Machine-learning estimates, not calculations

We ran estimated r2SCAN+rVV10 on the TiB(001)/cubic CuI(110) interface (remark: this method failed a lab check: work of separation) and found that its ideal work of separation (W$_{sep}$) is 1.68 J/m².